All results below come from a machine-learned surrogate that estimates what the named method would give; none is a calculation or measurement. Some random noise has been added.

For a system consisting of an interface holding H at a dose of 3.5e14 cm^-2 between Pd(001) and polar orthorhombic hafnia-type HfO2(210) (remark: not checked against measurements), the ML-estimated r2SCAN work of separation (relaxed, with the impurity staying on whichever surface gives the lower energy) is 0.8 J/m2.
Method: ML-estimated r2SCAN+rVV10; property: interfacial work of separation (both surfaces relaxed, impurity retained by the one that binds it more strongly); structure: the interface between Cr(110) and VSi-ended V3Si(001) (A15 structure) containing 1.2e15 Si atoms per square centimetre (remark: this method has passed no lab check, and failed one on pairs that react); value: about 3.0 J/m².
According to ML-estimated r2SCAN+rVV10, the relaxed interfacial work of separation for an interface holding a sheet density of 4.5e14 Si atoms per cm² between Mo(110) and rock salt-type ZrN(110) (remark: this method has passed no lab check, and failed one on pairs that react) equals about 3.61 J/m2.
Going by ML-estimated r2SCAN+rVV10, the work of separation (relaxed, with the impurity staying on whichever surface gives the lower energy) for an overlayer of Mo(110) on rock salt-type TiN(110) with 1.4e15 O atoms per square centimetre at the buried interface (remark: this method has passed no lab check, and failed one on pairs that react) should be 2.8 J/m².
Property: interfacial work of separation; system: Ir(001)/rutile-type RuO2(110) with 7.7 atoms of C per square nanometre between film and substrate (remark: not checked against measurements); ML-estimated r2SCAN value: 1.62 J/m².
The ML-estimated r2SCAN+rVV10 value of the work of separation after relaxation for a film of Rh(001) on PtCoO2(01-12) (delafossite structure) with 5.8 atoms/nm² of C at the interface (remark: this method has passed no lab check, and failed one on pairs that react) is 1.9 J/m2.
Note on Mg(0001) on rock salt-type TiC(001) with O at 13.6 atoms per nm² where the two meet (remark: this method has passed no lab check, and failed one on pairs that react): interfacial work of separation (both surfaces relaxed, impurity retained by the one that binds it more strongly) with ML-estimated r2SCAN+rVV10 is 0.26 J/m2.
ML-estimated r2SCAN puts the relaxed separation energy per unit area for the Pb(001)/Ti2N(111) (anti-rutile structure) interface with 1.4e15 atoms/cm² of Mg (remark: not checked against measurements) at 1.1 J/m2.
Turning to the Ir(001)/rutile-type IrO2(110) boundary decorated with N at a dose of 1.4e15 cm^-2 (remark: not checked against measurements), the ML-estimated r2SCAN relaxed work of separation (cost per unit area of detaching the film, with the impurity on the more favourable face) amounts to 0.03 J/m².
Evaluating the relaxed film-substrate work of separation for the Ag(111)/B-ended aluminium diboride-type TaB2(0001) interface with H at a coverage of 0.56 ML (remark: this method has passed no lab check, and failed one on pairs that react) with ML-estimated r2SCAN+rVV10 gives about 1.5 J/m².
Estimated work of adhesion (energy per area to part the interface into relaxed surfaces, leaving the impurity where the energy is lower) for the Sb(0001)/Al2O3(100) (β-gallia structure) stack with 6.1 atoms of C per square nanometre between the layers (remark: this method failed a lab check: a work of adhesion's change between two substrates) (ML-estimated r2SCAN+rVV10): 0.4 J/m2.
For a system consisting of Ag(111)/matlockite-type LaOBr(001) with 5.8e14 atoms/cm² of B between film and substrate (remark: this method failed a lab check: a work of adhesion's change between two substrates), the ML-estimated r2SCAN+rVV10 work of adhesion (energy per area to part the interface into relaxed surfaces, leaving the impurity where the energy is lower) is 0.3 J/m².
